Estimates, from a fitted model

Table. ML-estimated room-temperature thermal conductivity [W/(m K)].
RbY(MoO4)2 | 2.6
CuCr0.95Sn1.05S4 | 1.3
Cu3CrSe4 | 2.6
cadmium monofluoride | 4.6
Si0.1Sn0.9O2 | 31
Cd5In2Se8 | 2.5
K8Ba3Ir4O15 | 1.9
K0.14Ba0.86Cd2As2 | 1.8
Cr1.47CuSn0.53S4 | 1.4
BaBe2Sb2 | 3.9
LiBiSe2 | 0.8
Zr1.064V0.056Sb0.9C0.98 | 10
Ni8GeSe6 | 7.6
Cu3NbS3.89Se0.11 | 3.7
GaCu2AgTe4 | 6.1
In3SnSbSe7 | 0.58